Machine-learned estimates follow: all values approximate what the named method would give, and none is a calculation or measurement. Some random noise has been added.

We report the estimated hybrid DFT (HSE06) complex binding energy (sum of the two neutral formation energies minus that of the neutral pair) for a single P atom replacing W adjacent to O substituting for S in ML WS₂ as 0.8 eV.
The estimated hybrid DFT (HSE06) binding energy Eb for neutral defects (> 0 is attractive) for the Hf_Ge–O_Si complex in zinc-blende SiGe (ordered arrangement of the alloy atoms) is 3.8 eV.
Evaluating the defect-pair binding energy for the first-neighbour pair formed by an added Ru atom on top of the layer and substitutional N on the Se site in ML MoSe₂ (remark: all defects neutral) with estimated hybrid DFT (HSE06) gives 1.7 eV.
Question: For a Pt–Ru defect pair (Pt_Si–Ruᵢ) in zircon-type ZrSiO₄, what is the binding energy (positive if they attract) (between neutral defects) in estimated hybrid DFT (HSE06)? Answer: 5.5 eV.
We consider Ni on Ge's site next to interstitial Pt in zinc-blende SiGe (F-43m, an ordered alloy), for which the estimated hybrid DFT (HSE06) pair binding energy (neutral pair from neutral constituents, > 0 is attractive) is about 1.5 eV.
Going by estimated DFT (r2SCAN), the separation energy per unit area (after relaxation, impurity kept on the side that minimizes the energy) for the Pd(111)/In₂O₃(112̄0) (corundum type) junction incorporating C at a dose of 3.3e14 cm^-2 (remark: not checked against measurements) should be 1.3 J/m^2.
With the estimated hybrid DFT (HSE06) functional, the binding energy (positive if they attract) (between neutral defects) for the (Pt_i + Sn_Si) complex in zinc blende Si0.5Ge0.5 (F-43m, alloy with ordered site occupancy) works out to 0.6 eV.
If estimated hybrid DFT (HSE06) is used for a nearest-neighbor P_C–S_C pair in zinc-blende silicon carbide, the resulting binding energy (neutral pair from neutral constituents, > 0 is attractive) is 0.9 eV.
In the case of the C-on-Si substitution at the plane of contact between CaSi and Si(110) (remark: an idealized interface), the bulk-to-interface segregation energy from estimated DFT (r2SCAN) is about -0.7 eV.
Using estimated hybrid DFT (HSE06), we find that the binding energy of the complex (neutral pair from neutral constituents, positive means attraction) for a substitutional Si impurity at the O site complexed with a substitutional Te impurity at the O site in monoclinic zirconium(IV) oxide is 0.3 eV.
[estimated DFT (r2SCAN)] The interfacial work of separation (both surfaces relaxed, impurity retained by the one that binds it more strongly) for ζ-Fe2N-structured W₂C(101) coated with Ag(111), with 1.1e15 O atoms per square centimetre at the boundary (remark: not checked against measurements) is 0.6 J/m^2.
Modelling an interface holding 2.6e14 atoms/cm² of N between Y(0001) and α-MoB-structured MoB(112) (remark: not checked against measurements) with estimated DFT (r2SCAN), one finds that the relaxed work of separation is 2.7 J/m^2.
In the estimated DFT (r2SCAN) description of BaO-terminated cubic perovskite-structured BaZrO₃(001) coated with Ti(0001), with Cl at a coverage of 0.62 ML at the boundary (remark: not checked against measurements), the relaxed interfacial work of separation is 0.49 J/m^2.
Estimated hybrid DFT (HSE06) | a substitutional Te impurity adjacent to a substitutional Br impurity in diamond cubic Si (Fd-3m) | association energy for neutral defects (positive means attraction) | about 1.6 eV
Q: What is the estimated r2SCAN+rVV10 relaxed work of separation (impurity left on the energetically preferred surface) for Ta-terminated TaN(0001) (tungsten carbide type) covered first with a sheet density of 2.7e14 N atoms per cm² and then with Cr(110) (remark: this method has passed no lab check, and failed one on pairs that react)? A: 4.6 J/m^2.
